Estimated by a model fitted to DFT

compound	theory	remark	result
tetragonal Nb4N5(100) on a tetragonal Mo2B(101) substrate	ML-predicted r2SCAN+rVV10	-	separation work 3.22 J m⁻²
PtSi(111)–Pb(111) interface	ML-predicted r2SCAN+rVV10	this method has passed no lab check, and failed one on pairs that react	ideal work of separation (W_sep) 1.46 J m⁻²